Estimates for ideal, clean interfaces

compound & functional & remark & ideal work of separation [J/m²] \\
\hline
R$\bar{3}$m Bi$_4$Se$_3$ (0001)/Fd$\bar{3}$m HfMo$_2$ (110) & ML-predicted r2SCAN+rVV10 & - & 2.82 \\
Pmmn TaNi$_3$ (001)/P$\bar{3}$m1 Er$_2$O$_2$Se (0001) & ML-predicted r2SCAN+rVV10 & this method failed a lab check: work of separation & 1.83 \\
P6$_3$/mmc MoS$_2$ (0001)/P2$_1$/c TaON (100) & ML-predicted r2SCAN+rVV10 & - & 0.32 \\
Fd-3m Si(110) on R-3m KYS2(0001) & ML-predicted r2SCAN+rVV10 & - & 0.31 \\
Fm-3m Ac(110) on I41/amd Sn(101) & ML-predicted r2SCAN+rVV10 & - & 2.18 \\
VB (101)–Rh (111) interface & ML-predicted r2SCAN+rVV10 & this method has passed no lab check, and failed one on pairs that react & 4.78 \\
Pm$\bar{3}$m ScAl$_3$ (111)/Fm$\bar{3}$m Ag (110) & ML-predicted r2SCAN+rVV10 & - & 2.05 \\
P6/mmm SrAg$_5$ (10$\bar{1}$0)/P6$_3$/mmc Mg (0001) & ML-predicted r2SCAN+rVV10 & - & 1.57 \\
I4/mcm Hf$_2$Si (001)/F$\bar{4}$3m YNiBi (100) & ML-predicted r2SCAN+rVV10 & this method failed a lab check: work of separation & 2.87 \\
Ama2 Sr$_2$SnS$_4$ (100)/Fd$\bar{3}$m Bi$_2$Sn$_2$O$_7$ (110) & ML-predicted r2SCAN+rVV10 & - & 0.67 \\
P6$_3$/mcm Nb$_5$N$_6$ (0001)/P4/mbm Ta$_3$B$_2$ (111) & ML-predicted r2SCAN+rVV10 & - & 3.35 \\
Pm$\bar{3}$m NbO (110)/P4$_2$/nmc ZrO$_2$ (100) & ML-predicted r2SCAN+rVV10 & this method failed a lab check: work of separation & 1.59 \\